# ML estimates for known or invented materials (not calculations)

tetragonal TiAl(101)/hexagonal CuI(10-10) interface by ML-r²SCAN+rVV10 (remark: this method failed a lab check) => work of interfacial separation 1.25 J/m2
AuSr<sub>4</sub>Ba in #15 by ML-r2SCAN => E<sub>form</sub> -0.26 eV atom⁻¹
Pt<sub>5</sub>Cu<sub>4</sub> (301) surface in #139 by ML-RPBE => ΔE_H (RPBE) -0.41 eV
hexagonal CuI(10-10)/tetragonal CuGaS<sub>2</sub>(110) interface, lattice match 2 by ML-r²SCAN+rVV10 (remark: this method failed a lab check) => work of interfacial separation 0.33 J/m2
Al<sub>5</sub>IrLa in #123 by ML-r²SCAN, quasi-harmonic to first order => r²SCAN orientation-averaged coefficient of linear thermal expansion at 300 K 10.1 ×10⁻⁶ K⁻¹
MgTi4(PO4)6 in I212121 by ML-r2SCAN => clamped-ion dielectric permittivity ε(∞) 3.48
ScCu on BeTe(001) by ML-r²SCAN with HSE06 band edges (remark: this method failed a lab check) => φ<sub>Bn</sub> 1.22 eV
Nb2PdSn in Immm by ML-r²SCAN+rVV10 => plasma frequency 5.29 eV